Estimated by a model fitted to DFT

1. 2H-WSe2, Br on Se's site next to a vacancy of Se: surrogate HSE06 (remark: shallow levels aren't counted) ε(+1/0) measured down from the conduction band edge 0.76 eV
2. diamond cubic Si, Pt_Si-K_i complex: estimated HSE06 (remark: shallow levels aren't counted) transition level below conduction band (0/-1) 0.19 eV
3. θ-Al2O3, complex of the Be-on-Al substitution and the C interstitial at nearest-neighbour separation: estimated HSE06 (remark: shallow levels aren't counted) transition level below conduction band (+1/0) 3.72 eV
4. α-quartz SiO2, nearest-neighbor pair of interstitial O and C at an O site: ML-predicted HSE06 (remark: shallow levels aren't counted) transition level below conduction band (+2/+1) 5.97 eV